Q: What does ML-HSE06 give for Sb on P's site in Na6SbP [P-6m2] (remark: further charges may be stable)?
A: The trap level E$_t$ − E$_v$ (0/+) is 0.08 eV.

Task: estimate the ML-r2SCAN result for a (010)-oriented orthorhombic Ba$_4$Sc$_2$O$_9$ surface [Amm2, orthorhombic].
Answer: ionization potential (IP) 3.37 eV

Task: estimate the ML-r2SCAN+D3 result for Te$_{0.81}$Sb$_{0.14}$Si$_{0.05}$ glass (remark: a learned potential made the glass).
Answer: formation energy per atom 0.06 eV per atom

Q: What does ML-r2SCAN give for the (013) surface of Pr2B4O8ICl [P1] (remark: 4f levels left out)?
A: The ionization potential (IP) is 6.36 eV.

Q: What does ML-r2SCAN give for a CaSb gate electrode on a-HfO$_2$ (remark: a learned potential made the glass)?
A: The unrelaxed W$_{sep}$ is 2.05 J m-2.

Task: estimate the ML-r2SCAN result for the (01-11) surface of Ba3SrSi2O8 [P-3m1].
Answer: ionization potential (IP) 3.94 eV

Task: estimate the ML-r2SCAN result for a HfIr$_3$ contact on 6H-SiC (0001).
Answer: energy per unit interface area 1.35 J m-2

Q: What does ML-r2SCAN+rVV10 with HSE06 band edges give for a CaMg$_2$Sb$_2$ (0001) [P$\bar{3}$m1]/InBr (010) [Cmcm] heterostructure, lattice match 2?
A: The valence band lineup (film measured from the substrate) is 0.74 eV.